ML estimates for materials that may not exist:

ScAlNi4As2O12 (R3) (at 300 K) was studied in ML-r2SCAN+U, where its κ_L (isotopically pure) equals 12.7 W/(m K).

Within ML-DFT (r2SCAN), CaV3O7 (Pnma) is found to have an isotope-pure κ_ph at T = 300 K, averaged over directions (BTE, r2SCAN) of 4.0 W/(m K).